crystal  method  remark  ΔE<sub>form</sub> [eV atom⁻¹]
amorphous Al<sub>2</sub>O<sub>3</sub>-SrO (35.1 mol% Al<sub>2</sub>O<sub>3</sub>, balance SrO)  ML-r2SCAN+rVV10  a learned potential made the glass  -3.25
amorphous ZnO-MgO-HfO<sub>2</sub>-In<sub>2</sub>O<sub>3</sub> (36.1 mol% MgO, 13.4 mol% HfO<sub>2</sub> and 3.1 mol% In<sub>2</sub>O<sub>3</sub>, balance ZnO)  ML-r2SCAN+rVV10  a learned potential made the glass  -2.38
amorphous S7Te93  ML-r2SCAN+rVV10  a learned potential made the glass  0.13
amorphous Fe<sub>80</sub>P<sub>11</sub>Ga<sub>9</sub>  ML-r2SCAN meta-GGA  a learned potential made the glass  -0.04
amorphous Si<sub>0.5</sub>Al<sub>0.5</sub>O<sub>x</sub>N<sub>y</sub> (N/(N+O) = 0.42)  ML-r2SCAN+rVV10  a learned potential made the glass  -2.22
amorphous B<sub>0.45</sub>C<sub>0.34</sub>H<sub>0.12</sub>N<sub>0.09</sub> (2.899 g/cm3)  ML-r2SCAN+rVV10  a learned potential made the glass  0.21
amorphous Sb83Ge17 oxynitride with 36% N  ML-r2SCAN+rVV10  a learned potential made the glass  -1.06
amorphous Si<sub>0.95</sub>H<sub>0.05</sub> (2.492 g/cm3)  ML-r2SCAN+rVV10  a learned potential made the glass  0.26
amorphous C53Si42H5 at 2.728 g/cm³  ML-r2SCAN+rVV10  a learned potential made the glass  0.22
amorphous Se<sub>52</sub>Te<sub>43</sub>Ge<sub>5</sub>  ML-r2SCAN+rVV10  a learned potential made the glass  0.06
amorphous Ga<sub>2</sub>O<sub>3</sub>-MgO-BaO (34.3 mol% MgO and 22.9 mol% BaO, balance Ga<sub>2</sub>O<sub>3</sub>)  ML-r2SCAN+rVV10  a learned potential made the glass  -2.38
amorphous Si<sub>0.87</sub>B<sub>0.09</sub>La<sub>0.04</sub>O<sub>x</sub>N<sub>y</sub> (N/(N+O) = 0.39)  ML-r2SCAN+rVV10  a learned potential made the glass  -2.13
amorphous Se<sub>53</sub>Te<sub>28</sub>Ge<sub>19</sub>  ML-r2SCAN+rVV10  a learned potential made the glass  -0.08
amorphous Se<sub>45</sub>Ag<sub>27</sub>S<sub>23</sub>Ge<sub>5</sub>  ML-r2SCAN+rVV10  a learned potential made the glass  0.00
amorphous CaO/Ga<sub>2</sub>O<sub>3</sub>-doped SiO<sub>2</sub> (17.4 mol% CaO and 2.6 mol% Ga<sub>2</sub>O<sub>3</sub>)  ML-r2SCAN+rVV10  a learned potential made the glass  -3.00
amorphous Hf93Mo7 oxide  ML-r2SCAN+rVV10  a learned potential made the glass  -3.61
amorphous SiO<sub>2</sub>-CaO (45 mol% CaO, balance SiO<sub>2</sub>)  ML-r2SCAN+rVV10  a learned potential made the glass  -3.20
amorphous Nb51Sb17Hf32  ML-r2SCAN+rVV10  a learned potential made the glass  -0.15
amorphous Zn<sub>0.41</sub>In<sub>0.34</sub>Ga<sub>0.25</sub>O<sub>1.295</sub>  ML-r2SCAN+rVV10  a learned potential made the glass  -1.75
amorphous Zr70Bi30 oxide  ML-r2SCAN+rVV10  a learned potential made the glass  -3.03
amorphous Zr82Al18 oxide  ML-r2SCAN+rVV10  a learned potential made the glass  -3.59
amorphous Fe<sub>54</sub>B<sub>26</sub>Hf<sub>13</sub>Ba<sub>7</sub>  ML-r2SCAN meta-GGA  a learned potential made the glass  0.00
amorphous Ti49Cr40In11 oxide  ML-r2SCAN+rVV10  a learned potential made the glass  -2.67
amorphous Te<sub>75</sub>Si<sub>21</sub>As<sub>4</sub>  ML-r2SCAN+rVV10  a learned potential made the glass  0.05